Provenance: each value below was estimated by a machine-learned model emulating the named method, and none was calculated or measured. Some random noise has been added.

If ML-r2SCAN is used for a single Bi atom replacing Si at the plane of contact between Hf2Cu and silicon(110) (remark: an idealized interface), the resulting best-site segregation energy (interface minus semiconductor interior) is -1.2 eV.
In this work, the segregation energy (energy change on moving the dopant from inside the semiconductor to its most stable interface site) for the S interstitial placed at the lutetium-on-silicon(100) interface (remark: an idealized interface) at the ML-r2SCAN level is -5.37 eV.
For one Mg atom in place of a host Si atom sitting between the amorphous Lu0.8Ti0.2O1.6 film and the silicon(100) surface (remark: an idealized interface; a learned potential made the glass), ML-r2SCAN gives the best-site segregation energy (interface minus semiconductor interior) as -1.4 eV.
We consider the Ta interstitial at the interface of copper on SiGe(110) (remark: an idealized interface), for which the ML-r2SCAN dopant segregation energy is -2.01 eV.
As for substitutional Al at the interface between cobalt disilicide (fluorite type) and SiGe(110) (remark: an idealized interface), the dopant segregation energy (positive if the dopant prefers the semiconductor interior to every interface site) with ML-r2SCAN comes out at -0.73 eV.
Turning to the In-on-Si substitution located at the silicon(100)/palladium (fcc) boundary (remark: an idealized interface), the ML-r2SCAN best-site segregation energy (interface minus semiconductor interior) amounts to about -1.7 eV.
